Estimated by a model fitted to DFT

{"formula": "HfZrO4", "sg": "Pc", "case": "Mn_Hf substitutional defect in the first coordination shell of La on the Hf sublattice, an ordered alloy", "xc": "ML-predicted HSE06", "pair binding energy (La_Hf(0) + Mn_Hf(+1) → La_Hf–Mn_Hf(+1)) [eV]": 0.52}
{"formula": "4H-SiC", "sg": "P63mc", "case": "extra, interstitial Be atom next to a F_i interstitial", "xc": "estimated HSE06", "reaction energy gain for Be_i(0) + F_i(-1) → Be_i–F_i(-1) [eV]": 0.61}
{"formula": "fluorite CeO2", "case": "As on Ce's site next to Sc on Ce's site", "xc": "ML-HSE06", "energy lowering upon pairing, As_Ce(+1) + Sc_Ce(+1) → As_Ce–Sc_Ce(+2) [eV]": 0.6}
{"formula": "fluorite CaF2", "case": "complex of In on the Ca sublattice and Zr occupying one Ca site at nearest-neighbour separation", "xc": "ML-HSE06", "complex binding energy, In_Ca(-1) + Zr_Ca(0) → In_Ca–Zr_Ca(-1) [eV]": 0.55}
{"formula": "alpha-GaN", "case": "Co at an interstitial site next to F occupying one N site", "xc": "surrogate HSE06", "binding energy (positive if they attract) (between neutral defects) [eV]": 0.84}
{"formula": "monoclinic HfO2", "sg": "P21/c", "case": "Co_i interstitial next to a Na_i interstitial", "xc": "surrogate HSE06", "binding energy (positive if they attract) (Co_i(-1) + Na_i(+1) → Co_i–Na_i(0)) [eV]": 0.53}
{"formula": "wurtzite AlN", "case": "Cl occupying one N site paired with Si substituting for Al at nearest-neighbour distance", "xc": "ML-estimated HSE06", "binding energy associated with Cl_N(0) + Si_Al(+1) + e⁻ → Cl_N–Si_Al(0) [eV]": 1.54}
{"formula": "θ-Al2O3", "case": "N at a site normally held by O and substitutional Fe on the Al site side by side", "xc": "ML-estimated HSE06", "binding energy for Fe_Al(+1) + N_O(+3) → Fe_Al–N_O(+4) [eV]": -0.24}
{"formula": "α-quartz SiO2", "case": "Sr on Si's site next to interstitial Na", "xc": "estimated HSE06", "binding energy (positive if they attract) (between neutral defects) [eV]": 6.94}
{"formula": "bixbyite In2O3", "case": "nearest-neighbor pair of a W_In substitution and Ti in place of one In atom", "xc": "ML-estimated HSE06", "binding energy (positive if they attract) (between neutral defects) [eV]": -0.51}
{"formula": "quartz-type GeO2", "case": "first-neighbour pair formed by interstitial H and La substituting for Ge", "xc": "ML-HSE06", "binding energy (positive if they attract) (La_Ge(-1) + H_i(+1) → La_Ge–H_i(0)) [eV]": 1.64}
{"formula": "c-Si", "case": "nearest-neighbour configuration of O at an interstitial site and the Cr interstitial", "xc": "estimated HSE06", "energy gain upon Cr_i(+1) + O_i(0) → Cr_i–O_i(+1) [eV]": 0.53}
{"formula": "InGaZnO4", "sg": "P2/m", "case": "Hf at a site normally held by In as a nearest neighbour of the Cr interstitial, an ordered alloy", "xc": "ML-estimated HSE06", "fixed-charge binding energy for Hf_In(+1) + Cr_i(+1) → Hf_In–Cr_i(+2) [eV]": -0.24}
{"formula": "β-Ga2O3", "sg": "C2/m", "case": "Zr in place of one Ga atom beside Na at a Ga site", "xc": "surrogate HSE06", "binding energy (positive if they attract) (Na_Ga(+1) + Zr_Ga(+1) → Na_Ga–Zr_Ga(+2)) [eV]": -0.05}
{"formula": "diamond-cubic Ge", "case": "interstitial Cu next to interstitial F", "xc": "ML-HSE06", "binding energy of the 0 complex [eV]": 0.46}
{"formula": "zinc-blende ZnS", "case": "Hf_Zn substitutional defect directly beside the C_S substitutional defect", "xc": "surrogate HSE06", "equilibrium binding energy at the valence band's top [eV]": -0.22}